| crystal | functional | remark | electron barrier from the first layer into the second [eV] |
|---|---|---|---|
| interface of β-Al$_{0.5}$In$_{0.25}$Ga$_{1.25}$O$_{3}$ with β-Al$_{1.25}$In$_{0.5}$Ga$_{0.25}$O$_{3}$ on β-Al$_{0.5}$Ga$_{1.5}$O$_{3}$(001) | an ML model of a dielectric-dependent hybrid+SOC | this method failed a lab check | 0.23 |
| interface of SrHf$_{0.75}$Sn$_{0.25}$O$_{3}$ with Ba$_{0.5}$Pb$_{0.5}$HfO$_{3}$ on SrHfO$_{3}$(001) | an ML model of a dielectric-dependent hybrid+SOC | this method failed a lab check | -1.32 |
| interface of β-(Al$_{0.375}$Ga$_{0.625}$)$_{2}$O$_{3}$ with β-Al$_{1.25}$In$_{0.5}$Ga$_{0.25}$O$_{3}$ on β-Al$_{0.25}$Ga$_{1.75}$O$_{3}$($\bar{2}$01) | an ML model of a dielectric-dependent hybrid+SOC | this method failed a lab check | 0.00 |
| β-Ga2O3/β-AlGaO3 on β-In0.25Ga1.75O3(001) | an ML model of a dielectric-dependent hybrid+SOC | this method failed a lab check | 0.85 |
| AgTaO3/PbSn0.25Ti0.75O3 on LaScO3(001) | an ML model of a dielectric-dependent hybrid+SOC | this method failed a lab check | -0.37 |
| interface of LaSc$_{0.75}$In$_{0.25}$O$_{3}$ with KNbO$_{3}$ on BaSnO$_{3}$(001) | an ML model of a dielectric-dependent hybrid+SOC | this method failed a lab check | -3.30 |
| interface of β-Ga$_{2}$O$_{3}$ with β-AlGaO$_{3}$ on β-In$_{0.25}$Ga$_{1.75}$O$_{3}$(010) | an ML model of a dielectric-dependent hybrid+SOC | this method failed a lab check | 1.02 |
| interface of PbZrO$_{3}$ with PbHfO$_{3}$ on SrZrO$_{3}$(001) | an ML model of a dielectric-dependent hybrid+SOC | this method failed a lab check | -0.06 |
| interface of β-(Al$_{0.375}$Ga$_{0.625}$)$_{2}$O$_{3}$ with β-Al$_{0.5}$In$_{0.25}$Ga$_{1.25}$O$_{3}$ on β-AlGaO$_{3}$(010) | an ML model of a dielectric-dependent hybrid+SOC | this method failed a lab check | -0.64 |
| interface of β-Al$_{0.25}$Tl$_{0.25}$Lu$_{1.5}$O$_{3}$ with β-(Al$_{0.75}$In$_{0.25}$)$_{2}$O$_{3}$ on β-Al$_{1.25}$In$_{0.25}$Ga$_{0.5}$O$_{3}$($\bar{2}$01) | an ML model of a dielectric-dependent hybrid+SOC | this method failed a lab check | 0.20 |
| interface of BaGeO$_{3}$ with LaScO$_{3}$ on BaSnO$_{3}$(001) | an ML model of a dielectric-dependent hybrid+SOC | this method failed a lab check | 3.95 |
| interface of KNbO$_{3}$ with BiGaO$_{3}$ on KTaO$_{3}$(001) | an ML model of a dielectric-dependent hybrid+SOC | this method failed a lab check | 0.93 |